Compound  Symmetry  Functional  Remark  Result
amorphous Sc₀.₉Ta₀.₁O₁.₃₇N₀.₁₅–3C-SiC interface  -  ML-r2SCAN with hybrid band edges  a learned potential made the glass; this method failed a lab check  conduction band discontinuity (Sc₀.₉Ta₀.₁O₁.₃₇N₀.₁₅ relative to 3C-SiC) 2.14 eV
LaRu2Sb2  Pbcm  ML-DFT (r2SCAN)  -  incompressibility 123 GPa